Crystal & Space group & Functional & Average electron effective mass [m_e] \\
\hline
monoclinic NbVRuCl$_{6}$ & #15 & ML-r2SCAN+U & 7.3 \\